Estimates for ideal, clean interfaces

With surrogate r²SCAN+rVV10, we obtain for a Pt (111) (Fm-3m)/Sr3V2O8 (01-12) (R-3m) stack (remark: this method failed a lab check: work of separation) a work of separation of 0.94 J/m².
Calculations on a Hf3Ge (100) (P42/n)/Pd7Se4 (100) (P21212) stack with surrogate r²SCAN+rVV10 yield a work of separation of 4.3 J/m².